These calculated values have been blurred a little, so none is exact

## ZB indium monophosphide, Si replacing In paired with a P antisite on the In site
approximate hybrid DFT (HSE06) results
binding energy (positive if they attract) (Fermi level at mid-gap): -0.55 eV

## beta-Si3N4 in P63/m, Ti on Si's site next to interstitial H
approximate hybrid DFT (HSE06) results
binding energy (positive if they attract) (Ti_Si(-1) + H_i(+1) → Ti_Si–H_i(0)): 0.42 eV

## ZnTe in F-43m, Sn migration by the interstitial mechanism, zinc-blende, charge +2
approximate DFT (r2SCAN) results
migration barrier (in all three dimensions): 0.43 eV

## 4H-carborundum in P6<sub>3</sub>mc, Mg replacing Si paired with Al replacing Si
approximate hybrid DFT (HSE06) results
binding energy (positive if they attract) (Al_Si(-1) + Mg_Si(-2) → Al_Si–Mg_Si(-3)): -0.83 eV

## monoclinic ZrO2 in P21/c, F on O's site next to a vacancy of O
approximate hybrid DFT (HSE06) results
binding energy (positive if they attract) (F_O(+1) + v_O(0) → F_O–v_O(+1)): -0.18 eV

## zinc-blende GaAs in F-43m, Cu on Ga's site next to In on Ga's site
approximate hybrid DFT (HSE06) results
transition level above valence band (0/-1): -0.03 eV

## theta-Al2O3 in C2/m, N on O's site next to N on O's site
approximate hybrid DFT (HSE06) results
binding energy (positive if they attract) (N_O(+1) + N_O(+2) → N_O–N_O(+3)): 3.13 eV

## diamond cubic Si in Fd-3m, Pt on Si's site next to interstitial Na
approximate hybrid DFT (HSE06) results
transition level above valence band (+1/0): 0.48 eV

## cubic diamond (carbon), substitutional Si impurity paired with a substitutional Al impurity
approximate hybrid DFT (HSE06) results
binding energy (positive if they attract) (Al_C(0) + Si_C(0) → Al_C–Si_C(0)): -1.41 eV

## zircon (ZrSiO<sub>4</sub>), interstitial H paired with La replacing Zr
approximate hybrid DFT (HSE06) results
binding energy (positive if they attract) (Fermi level at the valence band's top): 0.17 eV

## rutile TiO2 in P42/mnm, vacancy of O next to interstitial H
approximate hybrid DFT (HSE06) results
remark: sensitive to the host's soft mode; the atom fills the vacancy
binding energy (positive if they attract) (v_O(+1) + H_i(0) → v_O–H_i(+1)): 0.48 eV

## baddeleyite-type hafnium dioxide, Zr replacing Hf paired with Ti replacing Hf
approximate hybrid DFT (HSE06) results
binding energy (positive if they attract) (Ti_Hf(-1) + Zr_Hf(0) → Ti_Hf–Zr_Hf(-1)): -0.22 eV

## bixbyite indium sesquioxide in Ia-3, In-vacancy-assisted migration of In-site Si, 2- charge state
approximate DFT (r2SCAN) results
migration barrier (in all three dimensions): 2.32 eV

## wurtzite zinc monoxide in P6<sub>3</sub>mc, vacant O site paired with a vacant O site
approximate hybrid DFT (HSE06) results
remark: v_O–v_O(+4) may not be converged
binding energy (positive if they attract) (v_O(+2) + v_O(+2) → v_O–v_O(+4)): -1.78 eV

## cubic Y2O3 in Ia-3, vacancy of O next to a vacancy of Y
approximate hybrid DFT (HSE06) results
transition level above valence band (-2/-3): 5.96 eV

## ordered Hf<sub>0.5</sub>Zr<sub>0.5</sub>O<sub>2</sub> in Pc, Ta replacing Hf paired with Sr replacing Hf, an ordered alloy
approximate hybrid DFT (HSE06) results
remark: some electrons of Sr_Hf–Ta_Hf(-5) may be the host's own; Sr_Hf–Ta_Hf(-5) may not be converged
transition level below conduction band (-3/-5): 0.36 eV